Throughout this document, values are a machine-learned model's estimates of what the named functional would produce, not calculations or measurements. Some random noise has been added.

Applied to lithiophosphate-structured Li₃PO₄(110) coated with Rh(111), with an amount of oxygen equivalent to 0.17 ML at the boundary (remark: this method failed a lab check: a work of adhesion's change between two substrates), ML-estimated r²SCAN+rVV10 gives the relaxed film-substrate work of separation as about 0.56 J/m^2.
Within the ML-estimated r²SCAN+rVV10 approximation, the work of separation (relaxed, with the impurity staying on whichever surface gives the lower energy) for AgMg(110) on CuAl2-structured W₂B(101) with 5.8e14 atoms/cm² of fluorine where the two meet (remark: this method has passed no lab check, and failed one on pairs that react) takes the value 1.5 J/m^2.
The entry for the Ag(001)/Ti-terminated 211 MAX-structured Ti₂SC(0001) interface with phosphorus at a dose of 9.4e14 cm^-2 (remark: this method has passed no lab check, and failed one on pairs that react) records the ML-estimated r²SCAN+rVV10 relaxed film-substrate work of separation as 1.37 J/m^2.
Modelling Au(001) bonded to Si-terminated FeSi-structured CoSi(111) with 0.25 ML of sulfur in between (remark: not checked against measurements) with ML-estimated r2SCAN meta-GGA, one finds that the work of separation is 1.28 J/m^2.
If ML-estimated r²SCAN+rVV10 is used for Au(111) bonded to CrB-structured VB(101) with 4.4 chlorine atoms per square nanometre in between (remark: this method has passed no lab check, and failed one on pairs that react), the resulting relaxed separation work is 1.0 J/m^2.
The ML-estimated r²SCAN+rVV10 data give the relaxed work of separation for an interface holding 2.6e14 nitrogen atoms per square centimetre between Ni(001) and rutile-structured RuO₂(110) (remark: this method has passed no lab check, and failed one on pairs that react) as 2.49 J/m^2.
When an overlayer of Cu(001) on Al-terminated 211 MAX-structured V₂AlC(0001) with a sheet density of 7.0e14 chromium atoms per cm² at the buried interface (remark: this method has passed no lab check, and failed one on pairs that react) is treated with ML-estimated r²SCAN+rVV10, the work of adhesion (energy per area to part the interface into relaxed surfaces, leaving the impurity where the energy is lower) is about 3.0 J/m^2.
Modelling Ag(111) deposited over fluorine at a coverage of 3/4 ML on rock salt-structured TiN(001) (remark: this method has passed no lab check, and failed one on pairs that react) with ML-estimated r²SCAN+rVV10, one finds that the relaxed film-substrate work of separation is 1.2 J/m^2.
For the RuAl(110)/W-terminated tungsten carbide-structured WC(0001) interface with 8.9e14 atoms/cm² of hydrogen (remark: this method has passed no lab check, and failed one on pairs that react), the ML-estimated r²SCAN+rVV10 impurity-modified work of separation is 3.5 J/m^2.
According to ML-estimated r²SCAN+rVV10, the work of adhesion (energy per area to part the interface into relaxed surfaces, leaving the impurity where the energy is lower) for Zn(0001) bonded to FeB-structured HfSi(111) with 13.5 carbon atoms per square nanometre in between (remark: this method has passed no lab check, and failed one on pairs that react) equals 0.94 J/m^2.
Turning to Au(111) on wurtzite-structured BeO(112̄0) with zirconium at a coverage of 0.80 ML trapped beneath the film (remark: not checked against measurements), the ML-estimated r2SCAN meta-GGA interfacial work of separation (both surfaces relaxed, impurity retained by the one that binds it more strongly) amounts to 1.7 J/m^2.
